Surrogate-model predictions

Task: estimate the ML-r2SCAN+rVV10 result for the WC-type MoP(10-10)/cubic Ca(110) interface.
Answer: separation work 2.8 J m-2

Task: estimate the ML-r2SCAN+rVV10 result for I4/mcm Fe2B(211) on P42/mnm MgF2(110) (remark: this method failed a lab check: work of separation).
Answer: separation work 0.9 J m-2